Estimated by a model fitted to DFT

fluorite CaF2, complex formed by a N dopant on a F site and a N dopant on a F site by ML-estimated HSE06 → association energy (Fermi energy at the conduction band edge, positive if bound) -1.59 eV